Surrogate-model predictions

formula, symmetry, system, theory, remark, result
MoS2, P63/mmc, "interstitial H atom carrying total charge +1, bulk 2H", ML-HSE06, -, diffusion barrier 0.56 eV
4H-SiC, P63mc, Te_Si substitutional defect and an extra N atom between lattice sites side by side, ML-estimated HSE06, -, binding energy for all-neutral constituents 1.22 eV
"hafnon, HfSiO4", -, single Al atom replacing Hf and Al occupying one Hf site on neighbouring sites, surrogate HSE06, shallow levels aren't counted, depth of the +1/0 level below the CBM 6.85 eV
β-Si3N4, -, B_Si-Sn_Si pair, ML-predicted HSE06, shallow levels aren't counted, ε(0/-1) referenced to the valence band edge 0.9 eV
"Hf0.5Zr0.5O2 in hafnia's polar orthorhombic form, with Hf and Zr in alternate (001) planes", -, Ba on the Hf sublattice directly beside La on the Zr sublattice, ML-estimated HSE06, shallow levels aren't counted, position of the 0/-1 level above the VBM 0.86 eV
AlAs, F-43m, "P on interstitial sites with charge -1, zinc-blende", ML-r2SCAN, -, migration barrier 0.94 eV
monoclinic ZrO2, -, one Ge atom in place of a host Zr atom adjacent to Ba at a site normally held by Zr, ML-estimated HSE06, shallow levels aren't counted, ε(0/-2) − E_V 1.85 eV
rock-salt TiN, -, vacancy-assisted Ru on N sites (with V_N), estimated r2SCAN, -, rate-limiting migration barrier 3.69 eV
bulk 2H-WS2, -, Si at a site normally held by W paired with one O atom in place of a host S atom at nearest-neighbour distance, ML-predicted HSE06, shallow levels aren't counted, transition level for 0/-1 relative to the VBM 0.34 eV
rutile GeO2, -, first-neighbour pair formed by a single Ga atom replacing O and one Ga atom in place of a host Ge atom, ML-estimated HSE06, shallow levels aren't counted, ε(0/-1) referenced to the valence band edge 2.87 eV
wurtzite ZnO, -, nearest-neighbour pair of Na at an interstitial site and substitutional S on the O site, ML-predicted HSE06, -, neutral complex dissociation energy 0.11 eV
Ge, Fd-3m, "Cr in interstitial configuration [+3], diamond-cubic", ML-predicted HSE06, -, energy barrier for diffusion (excluding formation) 0.96 eV
α-quartz SiO2, -, Cd_Si-H_i pair, ML-HSE06, shallow levels aren't counted, E_C − ε(0/-1) 6.08 eV
2H-AlN, -, nearest-neighbor pair of substitutional Mn on the Al sublattice and As replacing a N atom, estimated HSE06, shallow levels aren't counted, +1/0 charge-state transition energy above the VBM 1.65 eV
β-Ga2O3, C2/m, single Fe interstitial and B substituting for Ga on neighbouring sites, ML-estimated HSE06, -, binding energy (positive if they attract) (between neutral defects) 0.57 eV
"SiGe, ordered as zinc blende (the real alloy is random)", -, nearest-neighbor pair of a missing germanium atom and aluminum on the germanium site, ML-estimated HSE06, -, binding energy (positive if they attract) (Fermi level at the conduction band's bottom) -0.16 eV